Estimated by a model fitted to DFT

Within ML-predicted r²SCAN+rVV10, PtSi(100) on a Li2PdO2(011) substrate (remark: this method failed a lab check: work of separation) is found to have a work of separation W_sep of 1.61 J/m².

Within ML-predicted r²SCAN+rVV10, VRh3(111) on a cubic ZnS(110) substrate (remark: this method failed a lab check: work of separation) is found to have a work of separation W_sep of 1.93 J/m².

Within ML-predicted r²SCAN+rVV10, SrNbO3(101) on a SrHfO3(010) substrate (remark: this method failed a lab check: work of separation) is found to have a work of separation W_sep of 2.89 J/m².

Nb3B2(100) on a SrNiF6(11-20) substrate was studied in ML-predicted r²SCAN+rVV10 (remark: this method failed a lab check: work of separation), where its work of separation W_sep equals 4.59 J/m².

Within ML-predicted r²SCAN+rVV10, HgCdTe2(100) [zincblende (110)] on a ZnF2(110) substrate is found to have a work of separation W_sep of 0.62 J/m².

Within ML-predicted r²SCAN+rVV10, YGe(111) on a PtSn(10-10) substrate is found to have a work of separation W_sep of 1.62 J/m².

Within ML-predicted r²SCAN+rVV10, MoC(10-10) on a Cu2S(101) substrate (remark: this method failed a lab check: work of separation) is found to have a work of separation W_sep of 2.1 J/m².

ZrIr3(111) on a rhombohedral MoS2(0001) substrate was studied in ML-predicted r²SCAN+rVV10 (remark: this method failed a lab check: work of separation), where its work of separation W_sep equals 1.86 J/m².

Within ML-predicted r²SCAN+rVV10, Pt(111) on MoSi2(001) (molybdenum disilicide structure) (remark: this method has passed no lab check, and failed one on pairs that react) is found to have a work of separation W_sep of 4.86 J/m².

Within ML-predicted r²SCAN+rVV10, As2Se3(010) on a UO3(110) substrate is found to have a work of separation W_sep of 0.37 J/m².

AgInO2(01-12) on a RbCaF3(100) substrate was studied in ML-predicted r²SCAN+rVV10, where its work of separation W_sep equals 0.94 J/m².

YIr2(111) on a TiS2(0001) substrate was studied in ML-predicted r²SCAN+rVV10 (remark: this method failed a lab check: work of separation), where its work of separation W_sep equals 2.43 J/m².

Within ML-predicted r²SCAN+rVV10, TmAu(110) on a MnAl(001) substrate is found to have a work of separation W_sep of 2.58 J/m².

Within ML-predicted r²SCAN+rVV10, Cu(100) on a Zr3Te(100) substrate is found to have a work of separation W_sep of 2.64 J/m².

Within ML-predicted r²SCAN+rVV10, LuRh2(100) on a LaCuO3(01-12) substrate is found to have a work of separation W_sep of 5.62 J/m².

Within ML-predicted r²SCAN+rVV10, R-3m Bi(0001) on I-42d CuAlS2(110) (remark: this method failed a lab check: work of separation) is found to have a work of separation W_sep of 0.35 J/m².

PtCoO2(11-20) on a RbTmO2(0001) substrate was studied in ML-predicted r²SCAN+rVV10 (remark: this method failed a lab check: work of separation), where its work of separation W_sep equals 0.54 J/m².

Within ML-predicted r²SCAN+rVV10, Mn2Au(110) on a Pb(100) substrate is found to have a work of separation W_sep of 1.46 J/m².

Within ML-predicted r²SCAN+rVV10, 6H SiC(10-10) on a Sr2Ge(100) substrate is found to have a work of separation W_sep of 2.01 J/m².

Within ML-predicted r²SCAN+rVV10, Rh(001) on LiYF4(101) (scheelite structure) (remark: this method failed a lab check: a work of adhesion's change between two substrates) is found to have a work of separation W_sep of 0.63 J/m².

TbAs(100) on a LaZn5(10-10) substrate was studied in ML-predicted r²SCAN+rVV10, where its work of separation W_sep equals 1.76 J/m².

YN(100) on a polar orthorhombic ZrO2(100) substrate was studied in ML-predicted r²SCAN+rVV10, where its work of separation W_sep equals 1.78 J/m².

Within ML-predicted r²SCAN+rVV10, ScAl3(100) on a KAuO2(010) substrate (remark: this method failed a lab check: work of separation) is found to have a work of separation W_sep of 0.26 J/m².

Within ML-predicted r²SCAN+rVV10, Ni2In3(10-10) on an AlAs(110) substrate (remark: this method failed a lab check: work of separation) is found to have a work of separation W_sep of 1.39 J/m².

Ni2In3(0001) on an As(0001) substrate was studied in ML-predicted r²SCAN+rVV10, where its work of separation W_sep equals 0.69 J/m².

Pm-3m LaZn(111) on I4/mmm In(101) was studied in ML-predicted r²SCAN+rVV10, where its work of separation W_sep equals 1.98 J/m².

BaCeO3(001) on a MgH2(100) substrate was studied in ML-predicted r²SCAN+rVV10, where its work of separation W_sep equals 1.15 J/m².

Within ML-predicted r²SCAN+rVV10, Mo(110) on NiSi2(111) (fluorite structure) (remark: this method has passed no lab check, and failed one on pairs that react) is found to have a work of separation W_sep of 3.87 J/m².

Within ML-predicted r²SCAN+rVV10, PbSe(100) on a MgTe(10-10) substrate is found to have a work of separation W_sep of 0.42 J/m².

AgMg(110) on CaTiO3(100) (orthorhombic perovskite structure) was studied in ML-predicted r²SCAN+rVV10 (remark: this method failed a lab check: a work of adhesion's change between two substrates), where its work of separation W_sep equals 1.05 J/m².

Within ML-predicted r²SCAN+rVV10, TiSb2(110) on a Ru(10-11) substrate is found to have a work of separation W_sep of 3.92 J/m².

Pt(100) on a Cu2MgSiS4(010) substrate was studied in ML-predicted r²SCAN+rVV10 (remark: this method failed a lab check: work of separation), where its work of separation W_sep equals 1.6 J/m².